Rough figures, taken from calculations and perturbed at random

Calculations on $\mathrm{Si_{Hf}}$–$\mathrm{N_{i}}$ in monoclinic HfO$_{2}$ [P2$_{1}$/c] with approximate HSE (remark: N_i can rearrange into a lower defect) yield a binding energy (positive if they attract) (Si_Hf(0) + N_i(+1) → Si_Hf–N_i(+1)) of 1.72 eV.
With approximate HSE, we obtain for $\mathrm{C_{N}}$–$\mathrm{V_{N}}$ in h-BN (remark: C_N–v_N(+2) has rearranged away from the named sites) a binding energy (positive if they attract) (C_N(+1) + v_N(+1) → C_N–v_N(+2)) of 0.8 eV.
With approximate HSE, we obtain for a vacancy of As next to a vacancy of Ga in zinc-blende GaAs [F-43m] (remark: v_As can rearrange into a lower defect; v_Ga can rearrange into a lower defect) a binding energy (positive if they attract) (v_As(+1) + v_Ga(-1) → v_As–v_Ga(0)) of 2.28 eV.
With approximate HSE, we obtain for $\mathrm{F_{O}}$–$\mathrm{H_{i}}$ in α-quartz GeO$_{2}$ a binding energy (positive if they attract) (F_O(+1) + H_i(+1) → F_O–H_i(+2)) of -0.42 eV.
With approximate HSE, we obtain for Mo on In's site next to interstitial F in bixbyite In2O3 [Ia-3] (remark: F_i can rearrange into a lower defect) a binding energy (positive if they attract) (Mo_In(+2) + F_i(-1) → Mo_In–F_i(+1)) of 1.49 eV.
Calculations on Sc on Hf's site next to Ti on Hf's site in HfZrO4 [Pc] (an ordered alloy) with approximate HSE (remark: the host may rearrange around Sc_Hf–Ti_Hf(+2); the host may rearrange around Sc_Hf(+1)) yield a binding energy (positive if they attract) (Sc_Hf(+1) + Ti_Hf(+1) → Sc_Hf–Ti_Hf(+2)) of 0.2 eV.
Calculations on $\mathrm{Zn_{Al}}$–$\mathrm{Zn_{Al}}$ in wurtzite AlN with approximate HSE yield a binding energy (positive if they attract) (Zn_Al(-1) + Zn_Al(-1) → Zn_Al–Zn_Al(-2)) of -1.04 eV.
Calculations on Zn on Ga's site next to a vacancy of As in CuAu-I ordered InGaAs2 [P-4m2] (an ordered alloy) with approximate HSE yield a binding energy (positive if they attract) (between neutral defects) of 1.21 eV.